compound	space group	case	functional	remark	result
Rh	-	dilute La impurity	ML-r2SCAN	-	heat of solution from its element 0.4 eV
Si87Hf13 glass (density 2.344 g/cm³)	-	-	ML-r2SCAN+rVV10	a learned potential made the glass	Young's modulus 118 GPa
Cu9Pb	Cmmm	-	ML-r2SCAN	-	shear modulus 35 GPa
NbRh3 (111) on top of MgPdF6 (01-12)	-	-	ML-r2SCAN+rVV10	this method failed a lab check	work of separation 3.1 J/m²